Estimates, from a fitted model

For each compound: ML-estimated transverse sound velocity [km/sec]; ML-estimated enthalpy of formation [eV/atom]; ML-estimated highest phonon frequency [cm-1]; ML-estimated bulk modulus [GPa]
Er₆CoS₂ | 2.01, -1.01, 250, 70
CsInPHO₅ | 2.39, -2.15, 2100, 46